Within ML-r2SCAN, NiSi on ZnTe(110) is found to have an interface energy of 1.41 J/m².
Within ML-r2SCAN, a Ho/ZnO (000-1) Schottky contact is found to have an interface energy of -7.10 J/m².